Estimates for ideal, clean interfaces

hexagonal YSi<sub>2</sub>(10-10) on a cubic Ir(111) substrate; ML-predicted r2SCAN+rVV10; work of interfacial separation 4.2 J m⁻²
cubic CoSi(110) on an orthorhombic TaB(010) substrate; ML-predicted r2SCAN+rVV10; work of interfacial separation 4.6 J m⁻²
cubic BN(110) on a cubic CsBr(110) substrate; ML-predicted r2SCAN+rVV10; work of interfacial separation 0.3 J m⁻²
cubic ZrB<sub>12</sub>(100) on an orthorhombic Ni<sub>2</sub>Ge(100) substrate; ML-predicted r2SCAN+rVV10; work of interfacial separation 3.4 J m⁻²
cubic GeTe(110) on a cubic ZnTe(110) substrate; ML-predicted r2SCAN+rVV10; work of interfacial separation 0.6 J m⁻²
tetragonal TaP(101) on a cubic Rb<sub>2</sub>Se(110) substrate; ML-predicted r2SCAN+rVV10 (remark: this method failed a lab check: work of separation); work of interfacial separation 0.7 J m⁻²
cubic HoTl(100) on a tetragonal CuInS<sub>2</sub>(110) substrate; ML-predicted r2SCAN+rVV10 (remark: this method failed a lab check: work of separation); work of interfacial separation 2.5 J m⁻²
orthorhombic RuAl<sub>2</sub>(111) on a cubic Mg<sub>2</sub>Ge(110) substrate; ML-predicted r2SCAN+rVV10; work of interfacial separation 1.7 J m⁻²